Surrogate-model predictions

m-HfO2, one Si atom in place of a host O atom next to Si substituting for Hf
functional: ML-predicted HSE06
binding energy of the +4 complex: 3.27 eV

4H-SiC, interstitial Mn, q = +1
functional: estimated r2SCAN
hopping barrier for long-range diffusion: 3.29 eV

alpha-quartz SiO2, nearest-neighbour pair of Nb at a site normally held by Si and one P atom in place of a host Si atom
functional: estimated HSE06
pair binding energy at total charge 0: 1.95 eV

alpha-Al2O3 (space group R-3c), Mn-on-Al substitution as a nearest neighbour of one C atom in place of a host Al atom
functional: estimated HSE06
remark: shallow levels aren't counted
transition level above valence band (-2/-3): 6.12 eV

wurtzite AlN, nearest-neighbor pair of C on the Al site and substitutional Al on the N sublattice
functional: estimated HSE06
remark: shallow levels aren't counted
ε(+2/+1) referenced to the valence band edge: 2.59 eV

ZrO2, Zn on Zr moving with a neighbouring V_Zr carrying total charge -4, monoclinic
functional: ML-estimated r2SCAN
kinetic barrier to long-range diffusion: 2.6 eV

hexagonal GaN, interstitial Cu atom and a single Mg atom replacing Ga side by side
functional: estimated HSE06
pair binding energy at total charge +1: 1.43 eV

bixbyite In2O3 (space group Ia-3), nearest-neighbor pair of an extra, interstitial F atom and an extra, interstitial Cu atom
functional: estimated HSE06
pair binding energy for a Fermi level at the conduction band's bottom: 0.74 eV

diamond cubic Si, extra F atom between lattice sites immediately neighbouring Ni at an interstitial site
functional: surrogate HSE06
binding energy (positive if they attract) (between neutral defects): 0.21 eV

zinc-blende indium monophosphide, interstitial vanadium diffusion, q=+3
functional: estimated HSE06
migration barrier: 1.46 eV

beta-Ga2O3 (space group C2/m), Zn replacing a Ga atom next to an extra, interstitial O atom
functional: ML-HSE06
binding energy (positive if they attract) (Zn_Ga(-1) + O_i(+1) → Zn_Ga–O_i(0)): 0.82 eV